1. UZnCa3O6 in P3m1, no. 156: ML-r²SCAN+rVV10 specific heat c_v at 298 K 0.443 J/g·K
2. AgYSrTe2Se in Cmcm, no. 63: ML-r²SCAN+rVV10 specific heat c_v at 298 K 0.235 J/g·K